Estimated by a model fitted to DFT

Q: What does ML-estimated HSE06 give for He atom at an interstitial site carrying total charge +2 in In2O3 (bixbyite)?
A: The hopping barrier for long-range diffusion is 1.27 eV.